Machine-learning estimates, not calculations

ML-estimated HSE06 predicts that the La-on-Hf substitution adjacent to the I-on-O substitution in ferroelectric orthorhombic HfO2 has a fixed-charge binding energy (q = +5) of 1.02 eV.
ML-HSE06 gives the Ni interstitial next to an extra C atom between lattice sites in silicon an energy released by the reaction C_i(0) + Ni_i(0) → C_i–Ni_i(0) of 0.88 eV.
ML-HSE06 predicts that a single Ni interstitial with one Ga atom in place of a host Si atom as its nearest neighbour in 4H-SiC has a binding energy for Ga_Si(-1) + Ni_i(0) → Ga_Si–Ni_i(-1) of 0.22 eV.
ML-predicted HSE06 gives Ge on Al's site next to interstitial Na in alpha-Al2O3 a binding energy (positive if they attract) (Fermi level at the conduction band's bottom) of 1.36 eV.
ML-predicted HSE06 predicts that a germanium atom occupying a gallium site beside substitutional carbon on the oxygen sublattice in beta-Ga2O3 (C2/m) has a binding energy for C_O(+4) + Ge_Ga(+1) → C_O–Ge_Ga(+5) of -1.06 eV.
surrogate HSE06 gives Cd on Ga's site next to interstitial O in alpha-GaN a pair binding energy (Cd_Ga(0) + O_i(0) → Cd_Ga–O_i(0)) of 0.73 eV.
ML-predicted HSE06 predicts that the Fe_Ga-Hf_In complex in InGaZnO4 (P2/m) (an ordered alloy) has a binding energy (positive if they attract) (between neutral defects) of 0.69 eV.
estimated HSE06 gives Hf on Al's site next to In on Al's site in wurtzite AlN a binding energy with pair and constituents neutral of 0.14 eV.
surrogate HSE06 gives the Be_Zr-La_Zr complex in monoclinic ZrO2 a binding energy (positive if they attract) (Fermi level at mid-gap) of 0.28 eV.